Rough figures, taken from calculations and perturbed at random.

Approximate r²SCAN predicts the E_form(vacancy) for diffusion of the Si_Ti-V_Ti complex in hcp Ti to be 2.64 eV.
Going by approximate HSE, the transition level ε(+/0) measured from the VBM for Al on Ti's site next to interstitial H in tetragonal SrTiO3 (I4/mcm) (remark: sensitive to the host's soft mode; the perfect host can distort, which the reference lacks) should be 0.5 eV.
Approximate HSE puts the pairing energy for neutral pair from neutral constituents (energy cost of separating the pair) for Sb on Si's site next to a vacancy of Ge in zinc-blende SiGe (F-43m, an ordered alloy) (remark: Sb_Si–v_Ge(0) can rearrange into a lower defect; Sb_Si–v_Ge can rearrange into a lower defect; v_Ge(0) can rearrange into a lower defect) at 2.57 eV.
In the approximate r²SCAN description of the Sc-F pair (Sc_Si–F_C) in 4H-CSi, the transition level ε(2+/+) measured from the VBM is about 1.01 eV.
The approximate r2SCAN (Ansatz, on VASP's structure) result for the energy of segregation from the bulk of Se for Ge in the film (site 12, with 4 Ti and 2 Ge as neighbours) at a contact of amorphous Ti0.50(Si,Ge)0.50 on Si0.5Ge0.5, wide sample 7 is -2.29 eV.
Entry for the W-La pair (W_Hf–La_Hf) in monoclinic HfO₂ (P2₁/c): approximate r²SCAN lowest energy found at a separation of 4.54 Å relative to the nearest-neighbor pair (charge state +1) = about 0.52 eV.
When diffusion of interstitial Ni in rutile GeO₂ (charge state +2, unpaired electrons: 2) (remark: By the program's test, r2SCAN's top is a crossing of two electronic states, and not a smooth saddle) is treated with approximate HSE, the migration energy barrier along the [0 0 1] direction is about 0.76 eV.
Evaluating the lowest energy found at a separation of 4.57 Å relative to the nearest-neighbor pair (charge state +1) for F on O's site next to Ti on Zr's site in monoclinic ZrO2 (P21/c) with approximate r²SCAN gives -0.08 eV.
Within approximate r2SCAN+rVV10, the ideal work of separation for a film of P4/nmm BiOI(001) on I4̄2d AgAlTe₂(103) comes to about 0.21 J m-2.
For the pairing energy for (Al_Zr-Ge_Zr)³⁻ from Al_Zr⁻ + Ge_Zr²⁻ (energy cost of separating the pair) for Al on Zr's site next to Ge on Zr's site in monoclinic ZrO2 (P21/c), the approximate PBE0 value is about -0.09 eV.
Within approximate r²SCAN, the energy to transfer the dopant from the Al₀.₂₅Ga₀.₇₅As interior to the interface for B in place of Al or Ga at the interface of Al0.25Ga0.75As on GaAs(001) (1.56×10¹⁴ per cm²) comes to 0.01 eV.
Property: pairing energy for (V_Al-Hᵢ)⁰ from V_Al⁻ + Hᵢ⁺ (energy cost of separating the pair); system: the H-vacancy pair (Hᵢ–V_Al) in theta-Al₂O₃ (C2/m); approximate r²SCAN value: about 1.94 eV.
The table lists the approximate r²SCAN energy at the Ge site in the second atomic layer of Si₀.₂₅Ge₀.₇₅ relative to the main interface site for C substituting for Ge or Si at the interface of Ge grown on Si₀.₂₅Ge₀.₇₅(001) (at a coverage of 1.59 × 10¹⁴ atoms cm⁻²) (remark: the alloy is an ordered stand-in) as 0.03 eV.
The approximate HSE value of the peak energy of the highest guest-atom jump for Zn migration by the vacancy mechanism in BN (F-43m, zinc-blende, on B's site, paired with a vacancy of B, charge -4) (remark: The guest and the vacancy have formal charges of one sign, so they may repel, and be kept together only by the definition) is about 1.55 eV.
Approximate r2SCAN+rVV10 with HSE06 band edges band offset VBM(GaBO₃) − VBM(Na₃P) for R-3c GaBO3(10-11) on P63/mmc Na3P(10-10): about -4.3 eV.
The peak energy of the highest guest-atom jump that approximate r²SCAN assigns to diffusion of the S_P-V_P complex in zinc blende GaP (charge state +2) (remark: The guest and the vacancy have formal charges of one sign, so they may repel, and be kept together only by the definition) is 2.5 eV.
Note on S for Ge in the film (site 6, with 7 Ti and 2 Si as neighbours) at a contact of amorphous Ti0.62(Si,Ge)0.38 on Si0.5Ge0.5, sample 4: energy of segregation from the bulk with approximate HSE06 (VASP, unrelaxed, k points: 2, spin: True) is -2.60 eV.
Q: What is the approximate r2SCAN+rVV10 work per unit area to rigidly separate the interface for Pt(100)/ML MoTe₂? A: about 1.78 J m-2.
